Surrogate-model predictions

With ML-HSE06, we obtain for one O atom in place of a host S atom paired with Cu at a site normally held by W at nearest-neighbour distance in 2H-WS2 (P63/mmc) a stabilization energy of the pair in Cu_W(-3) + O_S(0) → Cu_W–O_S(-3) of 0.19 eV.
Calculations on the N_C-S_Si pair in 4H-SiC (P63mc) with estimated HSE06 yield a pair binding energy at total charge +3 of -1.65 eV.
With ML-estimated HSE06, we obtain for Mg at a Hf site beside substitutional B on the Hf sublattice in HfO2 (Pca21) a pair binding energy at total charge -5 of -0.51 eV.
Calculations on Li on Al's site next to Li on Al's site in α-Al2O3 with ML-predicted HSE06 yield a fixed-charge binding energy (q = -3) of -0.28 eV.
Calculations on Ti at a site normally held by B as a nearest neighbour of the Mg_B substitutional defect in cubic BN with ML-estimated HSE06 yield a fixed-charge binding energy for Mg_B(0) + Ti_B(+1) → Mg_B–Ti_B(+1) of 0.61 eV.
With ML-estimated HSE06, we obtain for interstitial H next to interstitial K in wurtzite GaN a binding energy for H_i(+1) + K_i(+1) → H_i–K_i(+2) of -0.13 eV.
Calculations on a complex of an Al_Ga substitution and magnesium substituting for gallium in zinc-blende GaAs with estimated HSE06 yield a binding energy for all-neutral constituents of -0.01 eV.
With ML-HSE06, we obtain for a Cu atom occupying an In site paired with a F_i interstitial in bixbyite In2O3 (Ia-3) a stabilization energy of the pair in Cu_In(-2) + F_i(-1) → Cu_In–F_i(-3) of -0.64 eV.
With ML-HSE06, we obtain for C on Be's site next to a vacancy of Be in bromellite (BeO) a binding energy (positive if they attract) (C_Be(+2) + v_Be(-2) → C_Be–v_Be(0)) of 3.16 eV.
With ML-predicted HSE06, we obtain for a complex of As on the S site and a K_i interstitial in 2H-MoS2 (P63/mmc) a complex binding energy for total charge 0 of 0.51 eV.
With ML-HSE06, we obtain for La occupying one Zr site immediately neighbouring B at a site normally held by Zr in monoclinic ZrO2 (P21/c) a binding energy of the neutral pair of 1.89 eV.
With surrogate HSE06, we obtain for the Ag_Zn-Ni_i pair in wurtzite ZnO a binding energy with pair and constituents neutral of 2.17 eV.
Calculations on the first-neighbour pair formed by a single Fe interstitial and an interstitial Mn atom in beta-Ga2O3 (C2/m) with ML-HSE06 yield a binding energy for all-neutral constituents of 0.3 eV.
Calculations on K on Zr's site next to Na on Zr's site in Hf0.5Zr0.5O2 in hafnia's polar orthorhombic form, with Hf and Zr in alternate (001) planes with ML-predicted HSE06 yield a defect-pair binding energy for K_Zr(-1) + Na_Zr(-1) → K_Zr–Na_Zr(-2) of 1.26 eV.
Calculations on Y occupying one Si site with a single Fe interstitial as its nearest neighbour in α-quartz SiO2 (P3221) with estimated HSE06 yield a binding energy (positive if they attract) (Y_Si(-1) + Fe_i(0) → Y_Si–Fe_i(-1)) of 0.55 eV.
With ML-predicted HSE06, we obtain for Ga on Si's site next to interstitial H in hafnon (HfSiO4) a binding energy evaluated at the valence band's top of 0.19 eV.
Calculations on the F_i-Na_i pair in α-Ge with surrogate HSE06 yield a E_B (neutral) of 1.28 eV.
With surrogate HSE06, we obtain for Be on Sn's site next to Hf on Sn's site in rutile SnO2 (P42/mnm) a binding energy (positive if they attract) (Be_Sn(-1) + Hf_Sn(0) → Be_Sn–Hf_Sn(-1)) of 0.44 eV.
With surrogate HSE06, we obtain for N on the As sublattice directly beside one Cu atom in an interstitial position in zinc-blende BAs a charge-conserving binding energy for N_As(-1) + Cu_i(+1) → N_As–Cu_i(0) of 1.31 eV.
Calculations on the Si_C-Na_i pair in diamond (C) with surrogate HSE06 yield a binding energy of the neutral pair of -0.18 eV.
With estimated HSE06, we obtain for the Cu-on-Ga substitution in the first coordination shell of one Zn atom in place of a host Ga atom in CuAu-I ordered InGaAs2 (an ordered alloy) an energy gain upon Cu_Ga(0) + Zn_Ga(-1) → Cu_Ga–Zn_Ga(-1) of 0 eV.
With surrogate HSE06, we obtain for Se at a site normally held by Si as a nearest neighbour of Ag occupying one Si site in silicon a fixed-charge binding energy for Ag_Si(-1) + Se_Si(+1) → Ag_Si–Se_Si(0) of 2.13 eV.
With estimated HSE06, we obtain for Re substituting for Zn next to a F_i interstitial in InGaZnO4 (P2/m) (an ordered alloy) a binding energy (positive if they attract) (Re_Zn(+4) + F_i(-1) → Re_Zn–F_i(+3)) of 1.51 eV.
With surrogate HSE06, we obtain for N at a site normally held by P as a nearest neighbour of the Sn-on-In substitution in zinc-blende InP a fixed-charge binding energy for N_P(0) + Sn_In(+1) → N_P–Sn_In(+1) of -0.08 eV.